Machine-learning estimates, not calculations

zinc-blende InP (F-43m), Cu on In's site next to interstitial Co; estimated hybrid DFT (HSE06) (remark: shallow levels aren't counted); transition level ε(+/0) measured from the VBM 0.25 eV
theta-Al₂O₃ (C2/m, No. 12), S-Sc pair (S_O–Sc_Al); surrogate hybrid DFT (HSE06) (remark: shallow levels aren't counted); transition level ε(+/0) measured from the VBM 1.45 eV
rhombohedral LaAlO3 (R-3c), Nb on La's site next to Nb on La's site; ML-hybrid DFT (HSE06) (remark: shallow levels aren't counted); transition level ε(0/-) measured from the VBM 4.88 eV
4H-SiC, Na-S pair (Na_C–S_Si); surrogate hybrid DFT (HSE06) (remark: shallow levels aren't counted); transition level ε(+/0) measured from the VBM 1.26 eV
monoclinic Ga₂O₃, Sn-W pair (Sn_Ga–W_Ga); estimated hybrid DFT (HSE06) (remark: shallow levels aren't counted); transition level ε(4+/3+) measured from the VBM 1.47 eV
cubic ZnS, Si-vacancy pair (Si_Zn–Va_S); ML-estimated hybrid DFT (HSE06) (remark: shallow levels aren't counted); transition level ε(+/0) measured from the VBM 1.94 eV
MgO (Fm3̄m, No. 225), Se-vacancy pair (Se_O–Va_Mg); ML-estimated hybrid DFT (HSE06) (remark: shallow levels aren't counted); transition level ε(0/-) measured from the VBM 2.13 eV
zinc-blende GaAs, Ba-S pair (Ba_Ga–S_As); ML-estimated hybrid DFT (HSE06) (remark: shallow levels aren't counted); transition level ε(+/0) measured from the VBM 0.06 eV
HfZrO₄ (Pc, No. 7), Mn-N pair (Mn_Zr–Nᵢ), ordered alloy structure; ML-hybrid DFT (HSE06) (remark: shallow levels aren't counted); transition level ε(3-/4-) measured from the VBM 4.76 eV
β-Si3N4 (P63/m), Sc on Si's site next to Ta on Si's site; surrogate hybrid DFT (HSE06) (remark: shallow levels aren't counted); transition level ε(+/0) measured from the VBM 0.12 eV
wurtzite ZnO, Sc-vacancy pair (Sc_Zn–Va_O); ML-estimated hybrid DFT (HSE06) (remark: shallow levels aren't counted); transition level ε(3+/+) measured from the VBM 1.19 eV
wurtzite GaN, Ti-Ni pair (Ti_Ga–Niᵢ); ML-hybrid DFT (HSE06) (remark: shallow levels aren't counted); transition level ε(2+/+) measured from the VBM 1.21 eV
low quartz (SiO₂), Cd-Mg pair (Cd_Si–Mg_Si); ML-hybrid DFT (HSE06) (remark: shallow levels aren't counted); transition level ε(-/2-) measured from the VBM 3.59 eV
A-La₂O₃, Cl-Ge pair (Cl_O–Ge_La); surrogate hybrid DFT (HSE06) (remark: shallow levels aren't counted); transition level ε(2-/3-) measured from the VBM 5.08 eV
HfSiO4 (I41/amd), Sc on Hf's site next to a vacancy of Hf; ML-predicted hybrid DFT (HSE06) (remark: shallow levels aren't counted); transition level ε(+/0) measured from the VBM 0.77 eV
c-In₂O₃, S-S pair (S_O–S_O); ML-estimated hybrid DFT (HSE06) (remark: shallow levels aren't counted); transition level ε(2+/0) measured from the VBM 1.95 eV